Learned estimates of DFT results (not first-principles results).

tungsten carbide (W2C) (I4/mcm, #140), V_W migration, path: the easiest
functional: ML-r2SCAN on a learned potential's paths
diffusion barrier: 2.9 eV

Al5Te6 (C2/m), Te migration by the vacancy mechanism, path: the easiest
functional: ML-r2SCAN+rVV10 on a learned potential's paths
diffusion barrier: 1.3 eV

O5Sc2SeSr3 (P4/mmm, #123), V_Sr migration, ion charge: 2, path: the easiest
functional: ML-HSE06 on a learned potential's paths
diffusion barrier: 1.6 eV

manganese gallium chromium selenide (Mn2GaCr3Se8) (Pm-3, #200), Cr_i migration, ion charge: 1, path: the easiest
functional: ML-HSE06 on a learned potential's paths
diffusion barrier: 0.9 eV